A fitted model's guesses for materials that may not exist (not simulated directly).

Task: estimate the ML-r2SCAN+rVV10 result for amorphous Sb55Ga24Si21 oxide (remark: a learned potential made the glass).
Answer: formation energy E_f -1.87 eV/atom

Q: What does ML-r2SCAN+rVV10 give for amorphous (HfO₂)₀.₇₈₈(P₂O₅)₀.₁₃₃(B₂O₃)₀.₀₇₉ (remark: a learned potential made the glass)?
A: The formation energy E_f is -3.29 eV/atom.

Task: estimate the ML-r2SCAN+rVV10 result for amorphous Ga₈Ge₁₇As₃₈S₃₇ (remark: a learned potential made the glass).
Answer: formation energy E_f -0.16 eV/atom

Q: What does ML-r2SCAN+rVV10 give for amorphous Ti₁₂Ge₅₁Se₃₇ (remark: a learned potential made the glass)?
A: The formation energy E_f is -0.25 eV/atom.

Q: What does ML-r2SCAN+rVV10 give for amorphous Al60Co35La5 oxide (remark: a learned potential made the glass)?
A: The formation energy E_f is -2.82 eV/atom.

Q: What does ML-r2SCAN+rVV10 give for amorphous C67N21Si12 at 2.944 g/cm³ (remark: a learned potential made the glass)?
A: The formation energy E_f is 0.17 eV/atom.

Q: What does ML-r2SCAN+rVV10 give for amorphous (B₂O₃)₀.₅₃₅(TiO₂)₀.₂₉₉(SiO₂)₀.₁₂₆(Al₂O₃)₀.₀₃₉ (remark: a learned potential made the glass)?
A: The formation energy E_f is -2.72 eV/atom.

Task: estimate the ML-r2SCAN+rVV10 result for amorphous Te at 3.289 g/cm³ (remark: a learned potential made the glass).
Answer: formation energy E_f 0.37 eV/atom

Task: estimate the ML-r2SCAN+rVV10 result for amorphous SiO2-SrO-Al2O3 (32.6 mol% SrO and 8.7 mol% Al2O3, balance SiO2) (remark: a learned potential made the glass).
Answer: formation energy E_f -3.17 eV/atom

Q: What does ML-r2SCAN+rVV10 give for amorphous (P₂O₅)₀.₆₁₅(SiO₂)₀.₂₉₁(Sc₂O₃)₀.₀₉₄ (remark: a learned potential made the glass)?
A: The formation energy E_f is -2.56 eV/atom.

Task: estimate the ML-r2SCAN+rVV10 result for amorphous (SiO₂)₀.₈₇₆(Nb₂O₅)₀.₁₂₄ (remark: a learned potential made the glass).
Answer: formation energy E_f -2.94 eV/atom

Task: estimate the ML-r2SCAN+rVV10 result for amorphous (HfO₂)₀.₉₁₂(P₂O₅)₀.₀₃₆(CaO)₀.₀₅₂ (remark: a learned potential made the glass).
Answer: formation energy E_f -3.64 eV/atom

Q: What does ML-r2SCAN+rVV10 give for amorphous Ge₁₂Si₂₄S₆₄ (remark: a learned potential made the glass)?
A: The formation energy E_f is -0.50 eV/atom.

Task: estimate the ML-r2SCAN+rVV10 result for amorphous (SnO₂)₀.₈₅(ZrO₂)₀.₁₅ (remark: a learned potential made the glass).
Answer: formation energy E_f -2.02 eV/atom

Q: What does ML-r2SCAN+rVV10 give for amorphous La₀.₈₉Hf₀.₁₁O₁.₀₉₃N₀.₃₀₈ (remark: a learned potential made the glass)?
A: The formation energy E_f is -3.15 eV/atom.

Task: estimate the ML-r2SCAN+rVV10 result for amorphous Ge₁₈As₄₉Te₃₃ (remark: a learned potential made the glass).
Answer: formation energy E_f 0.10 eV/atom